Machine-learning estimates, not calculations

At the surrogate r2SCAN level, vacancy-mediated Cd diffusion on the Si sublattice in 4H-SiC (space group No. 186) (q=0) shows a migration barrier of 5.01 eV.

According to ML-estimated HSE06, H hopping between interstitial positions in rhombohedral LiTaO<sub>3</sub> (space group No. 161) (q=-1) has a migration barrier of 0.75 eV.

According to estimated r2SCAN, Br hopping between interstitial positions in diamond-cubic Ge (space group No. 227) (q=-1) has a migration barrier of 1.09 eV.

At the estimated HSE06 level, Mn hopping between interstitial positions in zircon-type HfSiO<sub>4</sub> (space group No. 141) (q=+4) shows a migration barrier of 0.88 eV.